# Neural-network predictions for possibly hypothetical materials (not calculations)

ML-HSE run on LiYCl4 [C2/c] finished: estimated Eg = 5.9 eV
ML-HSE06 with spin-orbit coupling run on Bi4Ga2Nd6Ca3O21 [Pmm2, orthorhombic] (remark: 4f levels left out) finished: estimated Eg = 2.6 eV
ML-HSE run on Nb2TiMgSr4O12 [R-3m, rhombohedral] finished: estimated Eg = 4.0 eV
ML-HSE run on Hf8O8TeSe3S4 [P4mm] finished: estimated Eg = 1.4 eV
ML-HSE run on TiTlK3O2F4 [P-1, triclinic] finished: estimated Eg = 4.1 eV
ML-HSE run on Sn2NiCa2C2 [P2/m, monoclinic] finished: estimated Eg = 0.0 eV
ML-G0W0 with spin-orbit coupling run on SnGaCaSrN [P-4m2, tetragonal] finished: estimated Eg = 0.4 eV
ML-DD-r2SCANH with spin-orbit coupling run on ScBiSiO5 [P21/c, monoclinic] finished: estimated Eg = 5.6 eV